Mg2Sc2Ga2NiPt (space group Cm)
functional: ML-r²SCAN
density: 6.42 g/cc

Ce3PuO8 (space group I41)
functional: ML-r²SCAN
density: 8.30 g/cc

CuSc₃Ge₃ (space group No. 12)
functional: ML-r²SCAN
density: 5.50 g/cc

Al₂Sr₃Ge₄ (space group No. 12)
functional: ML-r²SCAN
density: 4.45 g/cc

WReTiTa₃C₃ (space group No. 123)
functional: ML-r²SCAN
density: 14.6 g/cc

ZnLi₂O₂ (space group No. 139)
functional: ML-revTPSS
density: 3.69 g/cc

Nb₈Ba₅RbCsO₂₆ (space group No. 123)
functional: ML-r²SCAN
density: 5.46 g/cc

ordered Mg₀.₅Zn₀.₅Os (space group No. 225)
functional: ML-r²SCAN
density: 13.8 g/cc

CaPbFeAlO5 (space group P212121)
functional: ML-r2SCAN+U
density: 5.95 g/cc

MgGaAlS4 (space group I-4)
functional: ML-r2SCAN+rVV10
density: 2.74 g/cc

WCrP2 (space group P63/mmc)
functional: ML-r²SCAN
density: 8.73 g/cc

Zn₃Zr₅ (space group No. 123)
functional: ML-r²SCAN
density: 6.86 g/cc

Li2Cu3FGe4 (space group P-4m2)
functional: ML-r²SCAN
density: 5.83 g/cc

PbKF₃ (space group No. 161)
functional: ML-r2SCAN+rVV10
density: 5.28 g/cc

RhTi₆N₂ (space group No. 189)
functional: ML-r²SCAN
density: 5.89 g/cc

In₅Mg₆CsTe₁₄ (space group No. 1)
functional: ML-r2SCANh
density: 4.50 g/cc